Estimated by a model fitted to DFT

Task: estimate the ML-r2SCAN+rVV10 result for scandium trialuminide (100) on top of iron diarsenide (101) (remark: this method failed a lab check: work of separation).
Answer: W_sep 2.78 J/m²

Q: What does ML-r2SCAN+rVV10 give for YMg(100) on top of cobalt monogermanide (001)?
A: The W_sep is 3.8 J/m².

Task: estimate the ML-r2SCAN+rVV10 result for P-3m1 Sb2Te(0001) on Fd-3m Si(111) (remark: this method failed a lab check: work of separation).
Answer: W_sep 1.23 J/m²

Q: What does ML-r2SCAN+rVV10 give for nickel carbide (10-14) on top of ilmenite-type calcium stannate (10-14) (remark: this method failed a lab check: work of separation)?
A: The W_sep is 1.89 J/m².

Q: What does ML-r2SCAN+rVV10 give for Pnnm CuSe2(010) on R-3 CaMgC2O6(10-11) (remark: this method failed a lab check: work of separation)?
A: The W_sep is 0.28 J/m².

Q: What does ML-r2SCAN+rVV10 give for zirconium diselenide (0001) on top of InGaO3(10-12)?
A: The W_sep is 0.31 J/m².

Task: estimate the ML-r2SCAN+rVV10 result for Cmcm ScGe(111) on I41/a SrMoO4(101) (remark: this method failed a lab check: work of separation).
Answer: W_sep 0.71 J/m²

Q: What does ML-r2SCAN+rVV10 give for Fm-3m Ir2P(111) on I41/amd ZrSiO4(100) (remark: this method failed a lab check: work of separation)?
A: The W_sep is 0.92 J/m².